Within ML-HSE06, orthorhombic SrWO3F2 in Pmn2_1, #31 (remark: without LO-TO splitting) is found to have a highest zone-center phonon of 1005 cm⁻¹.

Within ML-r2SCAN, monoclinic Cs3GaO3 in C2/m, #12 (remark: without LO-TO splitting) is found to have a highest zone-center phonon of 614 cm⁻¹.

monoclinic RbDyYSbO6 in C2, #5 was studied in ML-r²SCAN0 (remark: without LO-TO splitting), where its highest zone-center phonon equals 707 cm⁻¹.

Within ML-r2SCAN, SrCaHg4Sb4 in I41/amd (remark: without LO-TO splitting) is found to have a highest zone-center phonon of 180 cm⁻¹.

Within ML-r2SCAN, Nb19Cu8Co7 in Fm-3m (remark: without LO-TO splitting) is found to have a highest zone-center phonon of 302 cm⁻¹.

Within ML-r²SCAN+rVV10, BiMo2AsAu2S2 in P-1 (remark: without LO-TO splitting) is found to have a highest zone-center phonon of 385 cm⁻¹.

Within ML-r²SCAN+rVV10, rhombohedral Tl3CoS3 in R3m, #160 (remark: without LO-TO splitting) is found to have a highest zone-center phonon of 354 cm⁻¹.

monoclinic Ca2AlFeO6 in P2_1/c, #14 was studied in ML-r²SCAN+U (remark: without LO-TO splitting), where its highest zone-center phonon equals 751 cm⁻¹.